The numbers that follow are not calculations or measurements: all are machine-learned estimates of what the specified method would give. Some random noise has been added.

Turning to a substitutional Zn atom and Cl on the Ge sublattice on neighbouring sites in germanium, the ML-HSE06 defect binding energy (pair and separate parts all uncharged, positive means bound) amounts to 1.7 eV.
The vacancy-dopant cluster binding energy (amount by which the neutral cluster lies below all its isolated neutral parts) obtained with ML-HSE06 for a vacant site bordered by three In and one B in substitutional positions in germanium is about 3.1 eV.
We consider one S atom in an interstitial position attached to a vacancy decorated with two Sn on adjacent substitutional sites in Ge (Fd-3m), for which the ML-HSE06 sequential binding energy (energy with which the preformed neutral cluster holds one further neutral interstitial) is 2.7 eV.
ML-HSE06 puts the overall binding energy for the vacancy-dopant cluster TeSn2V in Si (remark: all defects neutral) at 4.5 eV.
The ML-HSE06 value of the binding energy (cost of moving the two defects far apart, all species neutral) for Ba substituting for Ge directly beside As on the Ge sublattice in germanium is 1.88 eV.
We report the ML-HSE06 binding energy (drop in energy from two distant neutral defects to one neutral pair) for a single Si atom replacing Ge adjacent to a single Mo atom replacing Ge in germanium as -0.11 eV.
For the pair binding energy (neutral charge states, negative if unbound) for the 1NN complex of Li at a site normally held by Si with substitutional Sn in silicon, the ML-HSE06 value is 1.0 eV.
The ML-HSE06 functional places the cluster binding energy (isolated neutral vacancy and dopants minus the neutral cluster) for a single Ga3SbV defect in Ge (Fd-3m) at about 3.3 eV.
The ML-HSE06 prediction for the binding energy (cost of moving the two defects far apart, all species neutral) of Ag substituting for Ge as a nearest neighbour of substitutional O on the Si site in SiGe, ordered as zinc blende (the real alloy is random) is about 1.8 eV.
For a single Ni interstitial and the Ni interstitial on neighbouring sites in germanium (remark: all defects neutral), the pairwise binding energy expected from ML-HSE06 is 0.3 eV.
The neutral binding energy (referenced to the two isolated neutral defects, positive if pairing is favoured) obtained with ML-HSE06 for As on a host lattice site and an interstitial Pt atom side by side in Ge (Fd-3m) is 0.41 eV.
